# Values estimated by a neural network for known or invented materials (not first-principles results)

VNi3(001) [I4/mmm]/YSF(10-10) [P63/mmc] contact / ML-r²SCAN+rVV10 with HSE06 band edges (remark: this method failed a lab check) / electron barrier: 0.75 eV
Ca2N/Si(110) stack / ML-r²SCAN with HSE06 band edges (remark: this method failed a lab check) / electron barrier: 0.57 eV
BiScO3/K0.5Ag0.5Ta0.5Nb0.5O3 on SrSnO3(001) / an ML model of a dielectric-dependent hybrid+SOC (remark: this method failed a lab check) / hole barrier from the first layer into the second: 0.39 eV
a-GaTe (atomic ratio Ga:Te = 23:77) / ML-HSE06 hybrid DFT (remark: a learned potential made the glass) / predicted gap without tail states: 1.30 eV
amorphous Hf73B27 oxynitride with 43% N / ML-r²SCAN+rVV10 (remark: a learned potential made the glass) / density: 8.47 g/cm³
YNbRu2 (P4/mmm) / ML-PBEsol+SOC / resistivity at 300 K: 18.3 μΩ cm
(0001)-oriented Zr2CuN surface (P63/mmc) / an ML model of the study of adsorption in HSE06+D4 (starting from r²SCAN+rVV10's structures) / adsorption energy of CO by HSE06+D4: -3.26 eV
BaCrO4 (barium chromate) (Pnma), interstitial oxygen / ML-r²SCAN with HSE06 band edges (remark: further charges may be stable) / transition level above valence band (+1/0): 1.43 eV
Ca3P4 (Fdd2) / ML-r²SCAN and r²SCAN+rVV10 / electronic permittivity: 9.3
Ag3Sb/3C-SiC(001) stack / ML-r2SCAN meta-GGA / interface energy: 1.67 J/m²
In0.4375Ga0.5625As0.4375Sb0.5625/AlP heterojunction, pseudomorphic on In0.375Al0.625Sb(001) / ML-HSE06+SOC (remark: this method failed a lab check) / hole barrier from the first layer into the second: 0.66 eV
ZrMo2(100) [Fd-3m]/ZnCl2(100) [Pna21] contact / ML-r²SCAN+rVV10 with HSE06 band edges (remark: this method failed a lab check) / electron barrier: 1.30 eV
a-La–Hf–Ti–O (24.3 at.% La, 6.7 at.% Hf, 6.4 at.% Ti and 62.6 at.% O) / ML-r²SCAN with HSE06's shift (remark: a learned potential made the glass; this method failed a lab check) / predicted Tauc gap: 4.71 eV
(111)-oriented BaSr3In6BN3 surface (P2/m) / ML-r2SCAN meta-GGA / work function: 3.10 eV
Si31P2Se32S31 (P1) / ML-r2SCAN meta-GGA / bulk modulus: 13.3 GPa
P63mc GaN(11-20) on I4/mmm Ca4As2O(001), fit 2 / ML-r²SCAN+rVV10 with HSE06 band edges / valence offset (film less substrate): -1.59 eV